Estimated by a model fitted to DFT

At the ML-HSE06 level, Sn on Si's site next to vanadium (V, which isn't a vacancy) on Si's site in 3C-SiC in F-43m shows a binding energy (positive if they attract) (between neutral defects) of 0.08 eV.
According to ML-predicted HSE06, the Li–K complex (Li_i–K_i) in alpha-quartz SiO2 has a binding energy (positive if they attract) (K_i(+1) + Li_i(+1) → K_i–Li_i(+2)) of -1.02 eV.
According to ML-HSE06, Nb on Hf's site next to interstitial Li in monoclinic HfO2 in P21/c has a binding energy (positive if they attract) (Nb_Hf(-1) + Li_i(-1) → Nb_Hf–Li_i(-2)) of 0.12 eV.